We used a machine-learned model to estimate what the named method would give for every value below; these are not calculations or measurements. Some random noise has been added.

At the ML-predicted r2SCAN level, the interfacial dopant segregation energy for the Bi_Si substitutional defect at the Gd3Si5/SiGe(110) interface (remark: an idealized interface) is -1.9 eV.
For reference, the ML-predicted r2SCAN interfacial segregation energy (energy at the preferred interface site, taking the semiconductor interior as zero) for B on a host lattice site at the buried interface of lanthanum monogermanide (relaxed from COD 7222537)-covered silicon(110) (remark: an idealized interface) is -1.0 eV.
For the dopant segregation energy of an interface between HfSn (relaxed from COD 2310242) and germanium(100) containing substitutional Mg on the Ge site (remark: an idealized interface), ML-predicted r2SCAN yields about -1.81 eV.
Property: interfacial segregation energy (energy at the preferred interface site, taking the semiconductor interior as zero); system: Ga on a host lattice site placed at the ruthenium-on-SiGe(110) interface (remark: an idealized interface); ML-predicted r2SCAN value: -0.1 eV.
The ML-predicted r2SCAN value of the segregation energy per atom (most stable interface position minus a position inside the semiconductor) for In on the Ge sublattice at the germanium(110) face beneath a layer of zirconium monogermanide (remark: an idealized interface) is -0.6 eV.
With the ML-predicted r2SCAN functional, the interfacial segregation energy (energy at the preferred interface site, taking the semiconductor interior as zero) for one Al atom in an interstitial position at an interface site in the nickel germanide/silicon(100) stack (remark: an idealized interface) works out to -3.20 eV.
Going by ML-predicted r2SCAN, the dopant segregation energy (positive if the dopant prefers the semiconductor interior to every interface site) for the Al_i defect at the interface of gold on silicon(110) (remark: an idealized interface) should be about -4.1 eV.
Here the interfacial dopant segregation energy for the Al_i defect where Zr0.9Y0.1O1.95 meets silicon(100) (remark: an idealized interface; a learned potential made the glass) is given by ML-predicted r2SCAN as -3.86 eV.
Within ML-predicted r2SCAN, the dopant segregation energy (best interface site relative to the semiconductor interior, negative if the interface is preferred) for interstitial Mo at the Zr5Ge3 (Mn5Si3 type)/silicon(100) interface (remark: an idealized interface) comes to -2.8 eV.
For gold (fcc) on silicon(111) with Cu at an interstitial site at the interface (remark: an idealized interface), ML-predicted r2SCAN gives the interfacial segregation energy (energy at the preferred interface site, taking the semiconductor interior as zero) as -1.3 eV.
In the case of the PdCu/germanium(100) interface with one P atom in place of a host Ge atom (remark: an idealized interface), the segregation energy per atom (most stable interface position minus a position inside the semiconductor) from ML-predicted r2SCAN is about -1.26 eV.
ML-predicted r2SCAN | C on the Si sublattice at the Ti3Rh5/SiGe(110) interface (remark: an idealized interface) | interface segregation energy (referenced to the dopant inside the semiconductor, negative if the best interface site attracts it) | about -0.3 eV
The ML-predicted r2SCAN data give the interface segregation energy (referenced to the dopant inside the semiconductor, negative if the best interface site attracts it) for a single C interstitial at an interface site in the strontium/silicon(100) stack (remark: an idealized interface) as -3.1 eV.
Note on C on the Si sublattice sitting between the titanium (hcp) film and the silicon(110) surface (remark: an idealized interface): dopant segregation energy with ML-predicted r2SCAN is -3.1 eV.
